{"compound": "C20F12Cl2HgN2", "space_group": "P2/c, No. 13", "method": "ML-r2SCAN+rVV10 shifted to the HSE06 gap", "refractive index at 589 nm": 2.0}
{"compound": "Na2CrCO7As", "space_group": "P21/m, No. 11", "method": "ML-r2SCAN+U shifted to the HSE06 gap", "refractive index at 589 nm": 1.7}
{"compound": "C10H18CoTa2O8", "space_group": "P21/c", "method": "ML-r2SCAN+rVV10 shifted to the HSE06 gap", "refractive index at 589 nm": 1.7}
{"compound": "Mo3La2O12", "space_group": "C2/c, No. 15", "method": "ML-r2SCAN shifted to the HSE06 gap", "refractive index at 589 nm": 2.1}
{"compound": "C17H15FO", "space_group": "Ama2, No. 40", "method": "ML-r2SCAN+rVV10 shifted to the HSE06 gap", "refractive index at 589 nm": 1.8}
{"compound": "PdAl2KCl8", "space_group": "P2/m, No. 10", "method": "ML-r2SCAN+rVV10 shifted to the HSE06 gap", "refractive index at 589 nm": 1.7}
{"compound": "ordered In0.75Al0.25Sb", "space_group": "P-43m, No. 215", "method": "ML-r2SCAN+rVV10 shifted to the HSE06 gap", "refractive index at 589 nm": 4.6}
{"compound": "TeS2", "space_group": "P2, No. 3", "method": "ML-r2SCAN+rVV10 shifted to the HSE06 gap", "refractive index at 589 nm": 3.4}
{"compound": "K2Ni(SeO4)2", "space_group": "P-1", "method": "ML-r2SCAN shifted to the HSE06 gap", "refractive index at 589 nm": 1.7}
{"compound": "ZnSrF4", "space_group": "P21/c, No. 14", "method": "ML-r2SCAN shifted to the HSE06 gap", "refractive index at 589 nm": 1.5}
{"compound": "Nb3KHIF8", "space_group": "C2/m, No. 12", "method": "ML-r2SCAN+rVV10 shifted to the HSE06 gap", "refractive index at 589 nm": 2.1}
{"compound": "CuK3CsSiAs3", "space_group": "R-3, No. 148", "method": "ML-r2SCAN+rVV10 shifted to the HSE06 gap", "refractive index at 589 nm": 3.2}